amorphous titanium hafnium strontium tantalum oxide (Hf/(Ti+Hf+Sr+Ta) = 0.27, Sr/(Ti+Hf+Sr+Ta) = 0.11, Ta/(Ti+Hf+Sr+Ta) = 0.07) / ML-r2SCAN meta-GGA (remark: a learned potential made the glass) / static dielectric constant ε0: 23
1L-α-In₂Se₃ (tetrahedral In down) supported on PdBi₂ / ML-r2SCAN+rVV10 with HSE06 band edges (remark: this method failed a lab check) / φBn: 0.1 eV
AcAgCr2O8 [P-3m1], (10-12) surface / ML-r2SCAN meta-GGA / VBM depth below vacuum: 6.7 eV
Sn3InP5 [P222] / ML-r2SCAN+rVV10 / ΔEf: -0.1 eV per atom